ML-r2SCAN meta-GGA predicts that the (10-1) surface of CrMo3As4 (Pm) has an adsorption energy of NH₃ calculated with the r²SCAN functional of -1.2 eV.
ML-r²SCAN with HSE06 band edges gives RhIn on diamond(001) (remark: this method failed a lab check) an electron Schottky barrier of 4.5 eV.
ML-r2SCAN meta-GGA gives Ba₂YSeO₅N (No. 36) a predicted electronic band gap of 3.1 eV.
ML-r2SCAN meta-GGA predicts that ZrO₂ covered by Y₃Ru (remark: a learned potential made the glass; this method failed a lab check) has an effective workfunction Φ_eff of 3.6 eV.